{"formula": "YMg5Rh", "sg": "Cmcm", "case": "(170) surface", "xc": "ML-DFT-r2SCAN", "work function [eV]": 3.47}
{"formula": "MoNiSb", "sg": "F4̄3m", "case": "(110) slab", "xc": "ML-DFT-r2SCAN", "work function [eV]": 4.51}